{"compound": "Cr3Rh3Ir2", "space_group": "Immm", "system": "(011) surface", "method": "ML-r2SCAN", "electron work function [eV]": 4.27}
{"compound": "tetragonal Ba1 Ge1 O5 Y2", "space_group": "No. 127", "method": "ML-HSE06", "estimated VBM–CBM gap [eV]": 3.44}
{"compound": "tetragonal copper zinc germanium sulfide", "space_group": "No. 121", "system": "Cu-site Ni", "method": "an ML model of the study of a defect (r2SCAN, against HSE06's band edges)", "remark": "further charges may be stable", "energy of formation of the defect with the Fermi energy at the gap centre, in the growth limit that favours it [eV]": 0.68}
{"compound": "monoclinic Al1 Na2 O12 Si4 Tl1(001) surface", "space_group": "No. 5", "method": "ML-r2SCAN+U", "E_surf [J/m2]": 1.27}
{"compound": "monoclinic S4 Se4 V5", "space_group": "No. 12", "method": "ML-r2SCAN+rVV10", "estimated VBM–CBM gap [eV]": 0.00}
{"compound": "tetragonal Ag19As2 (silver arsenide)", "space_group": "No. 115", "method": "ML-r2SCAN+rVV10", "estimated VBM–CBM gap [eV]": 0.00}
{"compound": "amorphous Sb18In9Ge5Se68", "method": "ML-r2SCAN with HSE06's shift", "remark": "a learned potential made the glass; this method failed a lab check", "estimated Tauc-plot optical bandgap [eV]": 1.38}
{"compound": "rhombohedral LiYSe2 (lithium yttrium selenide)", "space_group": "No. 166", "system": "(10-14) facet", "method": "ML-r2SCAN+rVV10", "ionization potential [eV]": 5.32}
{"compound": "cubic Sc-Co-Cu compound Sc12Co6Cu", "space_group": "No. 204", "method": "ML-r2SCAN", "unscreened plasma frequency [eV]": 1.58}
{"compound": "BeTe", "space_group": "F-43m", "system": "Be migration by the vacancy mechanism, charge: 2, path: the easiest", "method": "ML-r2SCAN on a learned potential's paths", "activation energy for migration [eV]": 1.70}
{"compound": "CaSn2F6", "space_group": "P-1", "system": "La on Ca's site, in the growth that favours it most", "method": "ML-r2SCAN+rVV10 with HSE06 band edges", "remark": "further charges may be stable", "defect formation enthalpy with the Fermi energy at midgap [eV]": 0.43}
{"compound": "monoclinic Ag3 Cu1 Ga6 In1 Y1", "space_group": "No. 10", "method": "ML-r2SCAN", "shear modulus G [GPa]": 27.0}
{"compound": "LiPb(11-20) on a CoGe2(111) substrate", "method": "ML-r2SCAN+rVV10", "remark": "this method failed a lab check", "interfacial work of separation [J/m2]": 1.46}
{"compound": "tetragonal ThSc6Ta2N9 (thorium scandium tantalum nitride)", "space_group": "No. 99", "system": "(110) facet", "method": "ML-r2SCAN", "electron work function [eV]": 2.08}
{"compound": "Pt3Mg gate electrode on amorphous SiO2", "method": "ML-r2SCAN", "remark": "a learned potential made the glass; this method failed a lab check", "Φm,eff [eV]": 4.11}
{"compound": "monoclinic Bi1 Sb7 Te12", "space_group": "No. 12", "method": "ML-r2SCAN", "bulk elastic modulus [GPa]": 22.3}
{"compound": "amorphous P61Zr25Bi10Ga4 oxide", "method": "ML-r2SCAN+rVV10", "remark": "a learned potential made the glass", "energy of formation [eV atom⁻¹]": -2.63}
{"compound": "P2/c ScTaO4(010) on Pnnm RuP2(101)", "method": "ML-r2SCAN+rVV10 with HSE06 band edges", "valence-band offset (ScTaO4 minus RuP2) [eV]": -3.43}
{"compound": "orthorhombic Y-Fe compound YFe(130) surface", "space_group": "No. 63", "method": "ML-PBEsol", "electron work function [eV]": 3.20}
{"compound": "La0.5Y0.5Al0.25Sc0.75O3/BiScO3 interface (substrate: PrScO3(001))", "method": "an ML model of a dielectric-dependent hybrid+SOC", "remark": "this method failed a lab check", "valence-band offset (La0.5Y0.5Al0.25Sc0.75O3 minus BiScO3) [eV]": -0.91}
{"compound": "PdZn on AlGaAs2(001)", "method": "ML-r2SCAN", "interface energy [J/m2]": 0.94}
{"compound": "monoclinic Sn5CrO8 (tin chromium oxide)", "space_group": "No. 12", "system": "300 K", "method": "ML-r2SCAN+U", "isotope-pure lattice thermal conductivity (LTC) [W m-1 K-1]": 4.2}
{"compound": "hexagonal gold", "space_group": "No. 194", "system": "dilute Cr solute", "method": "ML-r2SCAN+rVV10", "enthalpy of dissolution of the solute from its elemental form [eV]": -0.06}
{"compound": "monoclinic NaTi5N6 (sodium titanium nitride)", "space_group": "No. 12", "method": "ML-r2SCAN", "estimated VBM–CBM gap [eV]": 0.00}
{"compound": "orthorhombic Zn6AlGe2 (zinc aluminum germanide)", "space_group": "No. 71", "method": "ML-PBEsol", "bulk elastic modulus [GPa]": 72}
{"compound": "orthorhombic Sr2CoO3 (strontium cobalt oxide)", "space_group": "No. 71", "system": "(110) facet", "method": "ML-r2SCAN+U+rVV10", "E_surf [J/m2]": 1.02}
{"compound": "monoclinic OsVO5 (osmium vanadium oxide)", "space_group": "No. 15", "system": "neutral vanadium monovacancy, vanadium-rich environment", "method": "ML-r2SCAN", "energy of formation [eV]": 10.11}
{"compound": "orthorhombic LaCu4Si3 (lanthanum copper silicide)", "space_group": "No. 65", "system": "neutral Cu monovacancy, copper-rich environment", "method": "ML-r2SCAN", "energy of formation [eV]": 0.90}
{"compound": "tetragonal Ag2 Al1 B1 S4", "space_group": "No. 82", "system": "Al-site Mg, under the most favorable growth conditions for the defect", "method": "ML-r2SCAN with HSE06 band edges", "remark": "further charges may be stable", "defect formation enthalpy with the Fermi energy at midgap [eV]": -0.15}
{"compound": "Nb3Rh on ZnO(0001)", "method": "ML-r2SCAN", "interface energy [J/m2]": -1.41}
{"compound": "Sc4HfN4", "space_group": "R-3m", "system": "(10-14) surface", "method": "ML-r2SCAN", "electron work function [eV]": 2.56}
{"compound": "hexagonal As1 Rh6 Si3 Sr1", "space_group": "No. 187", "method": "ML-r2SCAN", "shear modulus G [GPa]": 89}